Surrogate-model predictions

Hf on Ga's site next to interstitial Ni in beta-Ga2O3 (C2/m) was studied in ML-predicted DFT-HSE06, where its pair binding energy for Hf(Ga)⁺ + Niᵢ²⁺ ⇌ (Hf(Ga)-Niᵢ)³⁺ (energy released on pairing) equals -0.95 eV. Ga on Zr's site next to interstitial Ni in monoclinic ZrO2 (P21/c) was studied in surrogate DFT-HSE06, where its pair binding energy for Ga(Zr)⁰ + Niᵢ³⁺ ⇌ (Ga(Zr)-Niᵢ)³⁺ (energy released on pairing) equals 1.05 eV. Taᵢ diffusion in θ-Al₂O₃ (triply positive) was studied in ML-estimated DFT-r2SCAN, where its migration barrier equals 1.75 eV. Ta on Zn's site next to interstitial Fe in ZnTe (F-43m) was studied in ML-DFT-HSE06 (remark: shallow levels aren't counted), where its (+/2+) defect level below the bottom of the conduction band equals 1.72 eV. The (Mnᵢ–Crᵢ) defect complex in wurtzite GaN was studied in ML-DFT-HSE06 (remark: shallow levels aren't counted), where its (3+/4+) defect level above the top of the valence band equals 0.64 eV. The (Vac(Si)–Sn(Si)) defect complex in beta-Si₃N₄ was studied in estimated DFT-HSE06, where its pair binding energy for p-type limit, E_F = E_v (energy released on pairing) equals 1.29 eV. Within ML-estimated DFT-HSE06, La on Al's site next to Sc on Al's site in wurtzite AlN (P63mc) (remark: shallow levels aren't counted) is found to have a (-/0) defect level below the bottom of the conduction band of 0.07 eV. Within estimated DFT-HSE06, the (W(Hf)–Mg(Hf)) defect complex in o-HfO₂ (#29) (remark: shallow levels aren't counted) is found to have a (0/2+) defect level below the bottom of the conduction band of 5.17 eV. Within estimated DFT-r2SCAN, Zrᵢ diffusion in bixbyite Sc₂O₃ (net charge 0) is found to have a migration barrier of 1.94 eV. Within ML-DFT-r2SCAN, Al migration by the vacancy mechanism in C (Fd-3m) (diamond-cubic, on C's site, paired with a vacancy of C, charge +1) is found to have a migration barrier of 8.73 eV. The (Vac(B)–Ge(B)) defect complex in BN (#216) was studied in ML-predicted DFT-HSE06, where its pair binding energy for Ge(B)⁺ + Vac(B)⁰ ⇌ (Ge(B)-Vac(B))⁺ (energy released on pairing) equals 0.73 eV. Within ML-estimated DFT-HSE06, the (Liᵢ–Fe(Si)) defect complex in alpha-quartz SiO₂ (#154) (remark: shallow levels aren't counted) is found to have a (2-/0) defect level below the bottom of the conduction band of 0.42 eV.